- MnFeN4 in C2/m: ML-DFT-r2SCAN average interband ε₂ between 800 and 2500 nm 25
- BaSrPdGa in R3m: ML-r2SCAN+rVV10 average interband ε₂ between 800 and 2500 nm 28
- Sc3Au9Y in C2/m, no. 12: ML-DFT-r2SCAN average interband ε₂ between 800 and 2500 nm 38
- ZnNb2C in R-3m, no. 166: ML-DFT-r2SCAN average interband ε₂ between 800 and 2500 nm 40
- Rh7Dy2B3 in P6/mmm, no. 191: ML-DFT-r2SCAN average interband ε₂ between 800 and 2500 nm 48
- RuY2Ca in P6_3/mmc, no. 194: ML-DFT-r2SCAN average interband ε₂ between 800 and 2500 nm 32
- Ba2MnCu5Sn5Pd3 in Immm: ML-DFT-r2SCAN average interband ε₂ between 800 and 2500 nm 37
- Sn4IrRh in I4_1/amd, no. 141: ML-DFT-r2SCAN average interband ε₂ between 800 and 2500 nm 28
- Al2InSr2 in P4/mbm, no. 127: ML-DFT-r2SCAN average interband ε₂ between 800 and 2500 nm 31
- Zn4PdAu3 in P4/mmm, no. 123: ML-DFT-r2SCAN average interband ε₂ between 800 and 2500 nm 24
- AgPt4La2Si3 in P-4m2, no. 115: ML-DFT-r2SCAN average interband ε₂ between 800 and 2500 nm 31
- ZnIr3La4 in Pmm2, no. 25: ML-DFT-r2SCAN average interband ε₂ between 800 and 2500 nm 35
- Ga6Mn18Gd5Si3C3 in P4/mmm, no. 123: ML-DFT-r2SCAN average interband ε₂ between 800 and 2500 nm 33
- Ga2AgCuSe4 in I-42m, no. 121: ML-DFT-r2SCAN average interband ε₂ between 800 and 2500 nm 3
- Sn3Cu2NiTa2Hf in Amm2, no. 38: ML-DFT-r2SCAN average interband ε₂ between 800 and 2500 nm 34
- CdMg2Al in Fm-3m: ML-DFT-r2SCAN average interband ε₂ between 800 and 2500 nm 34
- RhGe2 in I4_1/amd, no. 141: ML-DFT-r2SCAN average interband ε₂ between 800 and 2500 nm 32
- Zn4Rh3 in P6_3/m, no. 176: ML-DFT-r2SCAN average interband ε₂ between 800 and 2500 nm 40
- Bi2AgPtCa in P4/nmm, no. 129: ML-r2SCAN+rVV10 average interband ε₂ between 800 and 2500 nm 29
- SiGa in R3m, no. 160: ML-r2SCAN+rVV10 average interband ε₂ between 800 and 2500 nm 7
- Mn5InSc6 in Immm, no. 71: ML-DFT-r2SCAN average interband ε₂ between 800 and 2500 nm 24
- Zn2TiGa in Fm-3m: ML-DFT-r2SCAN average interband ε₂ between 800 and 2500 nm 19
- CaRhPd11 in C2/m: ML-DFT-r2SCAN average interband ε₂ between 800 and 2500 nm 56
- Ti3SrN4 in R-3m, no. 166: ML-DFT-r2SCAN average interband ε₂ between 800 and 2500 nm 15
- Zn2GaAs in R-3m: ML-DFT-r2SCAN average interband ε₂ between 800 and 2500 nm 20
- In3AuTi12 in P4/mmm, no. 123: ML-DFT-r2SCAN average interband ε₂ between 800 and 2500 nm 44
- Sn2AgSb2 in C2/m, no. 12: ML-r2SCAN+rVV10 average interband ε₂ between 800 and 2500 nm 35
- ZnInCoNb in F-43m, no. 216: ML-DFT-r2SCAN average interband ε₂ between 800 and 2500 nm 22
- Pd15IrSnGa3Sr in P3m1, no. 156: ML-DFT-r2SCAN average interband ε₂ between 800 and 2500 nm 49
- Er4Si5Ge5Ir3Rh3 in P4/mnc, no. 128: ML-DFT-r2SCAN average interband ε₂ between 800 and 2500 nm 25
- Mg2Ni6B in C2, no. 5: ML-DFT-r2SCAN average interband ε₂ between 800 and 2500 nm 51
- Sc4FePd3Sb4 in P-43m: ML-r2SCAN+rVV10 average interband ε₂ between 800 and 2500 nm 10